# Properties predicted by machine learning for materials that may not exist (not simulated directly)

Crystal	Space group	System	Functional	Remark	Result
junction between AlSb0.875As0.125 and In0.875Ga0.125As0.6875P0.3125, pseudomorphic on InP(001)	-	-	ML-HSE06+SOC	this method failed a lab check	electron barrier from the first layer into the second -0.9 eV
Na2OsF7	Pnma	-	ML-r²SCAN	-	bulk modulus 29 GPa
Y2BiO	P63/mmc	-	ML-r2SCAN, quasi-harmonic to first order	-	mean linear thermal expansion at 300 K by r2SCAN 13 10⁻⁶/K
Y2Si2O7	C2/m	Se on O's site	ML-HSE06	further charges may be stable	transition level above valence band (0/-1) 5.8 eV
junction between In0.5Ga0.5As0.9375Sb0.0625 and Hg0.1875Zn0.4375Mg0.375Se, pseudomorphic on InP(001)	-	-	ML-HSE06+SOC	this method failed a lab check	electron barrier from the first layer into the second 0.4 eV
LiCrO2	P3121	(01-11) surface	ML-r²SCAN	-	surface energy 1.5 J/m2
(112)-oriented VAu2 surface	I4/mmm	-	ML-r2SCAN+rVV10	-	surface energy 1.7 J/m2
melt-quenched amorphous Hf19.6Zr11.2Al3O66.2	-	-	ML-r2SCAN+rVV10	a learned potential made the glass	density 7.7 g/cm³
melt-quenched amorphous SiBN:H (32 at.% Si, 8 at.% B, 44 at.% N and 16 at.% H, 2.064 g/cm3)	-	-	ML-r²SCAN	a learned potential made the glass	static dielectric constant 5.5
Cd2TeS	P-4m2	-	ML-DD-r2SCANH with spin-orbit coupling	-	predicted band gap 1.5 eV
Hg3SBrF11	Cm	-	ML-r2SCAN+rVV10	-	energy of formation -1.6 eV/atom
(010)-oriented SrTi8Ni3N12 surface	Immm	-	ML-BEEF-vdW, on RPBE's structures	-	adsorption energy of H by BEEF-vdW -0.5 eV
Rb2MoO2S2	P21/c	-	ML-r2SCAN and r2SCAN+rVV10	-	static permittivity 5.9
monoclinic LaVO4	-	silicon-on-vanadium substitution	ML-HSE06	further charges may be stable	transition level above valence band (0/-1) 1.0 eV
melt-quenched amorphous GeTeSe (atomic ratio Ge:Te:Se = 19:37:44)	-	-	ML-r2SCAN+rVV10	a learned potential made the glass	Young's modulus 16 GPa
HfTi2AlC	P4/mmm	-	ML-r²SCAN	-	shear modulus 99 GPa